Estimated by a model fitted to DFT

Task: estimate the ML-predicted r²SCAN+rVV10 result for monoclinic InNbO4(010) covered by tetragonal ZrS(001) (remark: this method failed a lab check: work of separation).
Answer: work of separation 1.4 J m⁻²

Q: What does ML-predicted r²SCAN+rVV10 give for cubic ZnCr2O4(100) covered by tetragonal PrOI(001)?
A: The work of separation is 0.7 J m⁻².

Q: What does ML-predicted r²SCAN+rVV10 give for orthorhombic Y3TaO7(010) covered by cubic Cs2PtCl6(100)?
A: The work of separation is 0.6 J m⁻².

Q: What does ML-predicted r²SCAN+rVV10 give for cubic Pd(100) covered by tetragonal Mo2N(101)?
A: The work of separation is 4.7 J m⁻².

Task: estimate the ML-predicted r²SCAN+rVV10 result for P21/m Nb2Se3(10-1) on Cmcm ScGe2(021).
Answer: work of separation 0.6 J m⁻²

Task: estimate the ML-predicted r²SCAN+rVV10 result for tetragonal Ga2AsP(001) [zincblende (100)] covered by hexagonal RhTe(10-10) (remark: this method failed a lab check: work of separation).
Answer: work of separation 0.5 J m⁻²

Q: What does ML-predicted r²SCAN+rVV10 give for monoclinic Co2Al9(011) covered by monoclinic Pt6Si5(001)?
A: The work of separation is 3.7 J m⁻².

Q: What does ML-predicted r²SCAN+rVV10 give for tetragonal Si3Ge(110) [diamond structure (100)] covered by tetragonal MnGa(001) (remark: this method failed a lab check: work of separation)?
A: The work of separation is 3.2 J m⁻².

Q: What does ML-predicted r²SCAN+rVV10 give for cubic BAs(110) covered by cubic CoAl(110) (remark: this method failed a lab check: work of separation)?
A: The work of separation is 2.5 J m⁻².

Q: What does ML-predicted r²SCAN+rVV10 give for hexagonal MoP(10-10) covered by cubic ThTe(110)?
A: The work of separation is 2.8 J m⁻².

Task: estimate the ML-predicted r²SCAN+rVV10 result for cubic KMgF3(110) covered by cubic V3Sb(110) (remark: this method failed a lab check: work of separation).
Answer: work of separation 1 J m⁻²

Q: What does ML-predicted r²SCAN+rVV10 give for I4/mmm TiAl3(001) on R-3m As(0001)?
A: The work of separation is 1.9 J m⁻².

Task: estimate the ML-predicted r²SCAN+rVV10 result for cubic Mo3Al2C(110) covered by cubic Ca(110).
Answer: work of separation 2.5 J m⁻²

Task: estimate the ML-predicted r²SCAN+rVV10 result for orthorhombic CaSc2O4(100) covered by cubic VIr3(111) (remark: this method failed a lab check: work of separation).
Answer: work of separation 0.9 J m⁻²

Task: estimate the ML-predicted r²SCAN+rVV10 result for orthorhombic Si2N2O(110) covered by tetragonal TiGa3(112) (remark: this method failed a lab check: work of separation).
Answer: work of separation 2 J m⁻²

Task: estimate the ML-predicted r²SCAN+rVV10 result for cubic Cu(111) covered by cubic SrHg(111).
Answer: work of separation 1.9 J m⁻²